# Values estimated by a neural network for real and hypothetical materials (not simulated directly)

Calculations on BaBr2 (P-62m) (at 300 K) with ML-r2SCAN+rVV10 yield a four-phonon percentage of the total scattering rate of heat-carrying phonons of 16.0.